# Values estimated by a neural network

crystal; space group; system; functional; remark; transition level above valence band (0/-1) [eV]
Pd3Nb2S8; Pbam; Pd-on-Nb antisite defect; ML-r²SCAN with HSE06 band edges; further charges may be stable; 0.87
Bi2CeCs2S6; C2/m; Bi self-interstitial; ML-r²SCAN with HSE06 band edges; further charges may be stable; 1.83
In4As3P; P-43m; V on P's site; ML-r²SCAN+rVV10 with HSE06 band edges; further charges may be stable; 0.51
Zn2Sr2O2SeS; P3m1; N atom occupying a S lattice site; ML-hybrid DFT (HSE06); further charges may be stable; 0.93
TaAlO4; P2/c; Ta-on-Al antisite defect; ML-hybrid DFT (HSE06); further charges may be stable; 5.06
HfEr2S5; C2/m; S monovacancy; ML-hybrid DFT (HSE06); "further charges may be stable; 4f levels left out"; 2.57
MgSn2O5; Cmcm; Cr on Mg's site; ML-r²SCAN with HSE06 band edges; further charges may be stable; 3.98
tetragonal MgBa2Si2O7; -; Ce atom occupying a Mg lattice site; ML-r²SCAN with HSE06 band edges; further charges may be stable; 6.17
Ge4Se9; Pca21; F atom occupying a Se lattice site; ML-r²SCAN+rVV10 with HSE06 band edges; further charges may be stable; 1.14
Hf3GeO8; I-42m; Ti atom occupying a Hf lattice site; ML-DD-RSH-CAM; further charges may be stable; 4.70
Sr2SnBiP; P21/m; C on P's site; ML-r²SCAN+rVV10 with HSE06 band edges; further charges may be stable; 0.25
CdS; P63mc; Li on Cd's site; ML-r²SCAN+rVV10 with HSE06 band edges; further charges may be stable; 0.27
BeRbP; P63/mmc; P monovacancy; ML-DD-RSH-CAM; further charges may be stable; 2.36
Sn3N4; Fd-3m; vanadium atom occupying a Sn lattice site; ML-hybrid DFT (HSE06); further charges may be stable; 1.58
C5N4; R3c; B atom occupying a C lattice site; ML-PBE0; further charges may be stable; 3.73
Sn2O(CN2); Pccn; Pt on Sn's site; ML-DD-RSH-CAM; further charges may be stable; 1.27
SrYF5; C2/c; Se on Sr's site; ML-hybrid DFT (HSE06); further charges may be stable; 6.58
CdIn4P4Se; R3m; P on Se's site; ML-DD-RSH-CAM; further charges may be stable; 0.06
cubic RuTe2; -; Sb atom occupying a Te lattice site; ML-r²SCAN with HSE06 band edges; further charges may be stable; 0.08
BeCu2SiS4; I-42m; N atom occupying a S lattice site; ML-hybrid DFT (HSE06); further charges may be stable; 0.55
ZnTh2BaP4; Cmcm; Co atom occupying a Zn lattice site; ML-hybrid DFT (HSE06); further charges may be stable; 0.78
FeSbS; P21/c; F on S's site; ML-r²SCAN with HSE06 band edges; further charges may be stable; 1.06
Mg2BaP2; P-3m1; C atom occupying a P lattice site; ML-hybrid DFT (HSE06); further charges may be stable; 0.77
argyrodite Ag8GeS6; -; S monovacancy; ML-r²SCAN with HSE06 band edges; further charges may be stable; 1.50
SiC; P63mc; Ge atom occupying a C lattice site; ML-hybrid DFT (HSE06); further charges may be stable; 3.28
AlGaSb2; R3m; Mg atom occupying an Al lattice site; ML-hybrid DFT (HSE06); further charges may be stable; 0.02
NiZn2Se3; Cc; Se on Zn's site; ML-hybrid DFT (HSE06); further charges may be stable; 1.31
Sn3GeO8; Immm; Br atom occupying an O lattice site; ML-r²SCAN with HSE06 band edges; further charges may be stable; 3.24
Zn3TeSe2; Cc; Zn monovacancy; ML-r²SCAN+rVV10 with HSE06 band edges; further charges may be stable; 0.42
Ba2BiAlS5; C2/m; N on S's site; ML-DD-RSH-CAM; further charges may be stable; 1.00
NaCa2Si3O9H; P-1; N atom occupying an O lattice site; ML-r²SCAN with HSE06 band edges; further charges may be stable; 2.86
MgAu2F8; P21/c; F vacancy; ML-r²SCAN with HSE06 band edges; further charges may be stable; 4.10